* trigonal La₂O₂Se(011̄1)/orthorhombic Ag₂SeO₄(011) heterojunction: ML-r2SCAN+rVV10 with HSE06 band edges valence-band edge of La₂O₂Se above that of Ag₂SeO₄ 1.36 eV
* rock-salt LiF(100)/rhombohedral NaTmS₂(101̄4) heterojunction: ML-r2SCAN+rVV10 with HSE06 band edges (remark: 4f levels left out) valence-band edge of LiF above that of NaTmS₂ -4.93 eV